Estimates, from a fitted model

Columns: ML-estimated a-axis lattice constant [Å]; ML-estimated volume per atom [Å³ per atom]
Zr6Sb2Rh (P-62m): 7.73 22
calcium oxide Ca2O (R-3m): 3.804 25
Nb2CrAl2 intermetallic (P4/mbm): 7.20 15.7
vanadium molybdenum nitride V0.6Mo0.4N1.03 (Fm-3m): 4.076 9.3
KNbN2 (R-3m): 4.053 16.8
cesium rubidium scandium bromide Cs2RbScBr6 (Fm-3m): 11.46 38
LuCu2Sn intermetallic (Fm-3m): 6.54 17.4
Cs3F6Nd (Fm-3m): 9.39 24